Output of a DFT surrogate for known or invented materials (not simulated directly)

1. O impurity in Ag at T = 550 K: ML-r²SCAN free energy of segregation to grain boundaries -0.37 eV
2. Mg impurity in Ag at T = 500 K: ML-r²SCAN free energy of segregation to grain boundaries -0.14 eV
3. Ta in Ru at 800 K: ML-r²SCAN free energy of segregation to grain boundaries -0.25 eV
4. Ca in Ta at 400 K: ML-r²SCAN free energy of segregation to grain boundaries -1.19 eV
5. Ni in Ti at 800 K: ML-r²SCAN free energy of segregation to grain boundaries -0.63 eV
6. K in Ni at 800 K: ML-r²SCAN free energy of segregation to grain boundaries -1.98 eV
7. Ba in Ru at 800 K: ML-r²SCAN free energy of segregation to grain boundaries -1.89 eV
8. K impurity in Au at T = 600 K: ML-r²SCAN free energy of segregation to grain boundaries -0.96 eV